Machine-learning estimates (not calculations)

With ML-r2SCAN+U, we obtain for Sr₂Ga₃Fe₃As₆O₂₆ (Amm2) a highest Γ-point LO phonon wavenumber of 940 cm-1.
Calculations on HgZn2O3 (Fdd2) with ML-r²SCAN yield a maximum g_33 over all directions of 94 mV m/N.
Calculations on Ti₂TaNi (P4/mmm) with ML-r²SCAN yield an abs. cross section per particle volume (small sphere in water, 400–700 nm) of 14.9 μm²/μm³.
With ML-r2SCAN+rVV10, we obtain for Cs₂ReF₆ (Fm-3m) a cohesion energy calculated with SO coupling of 4.45 eV atom⁻¹.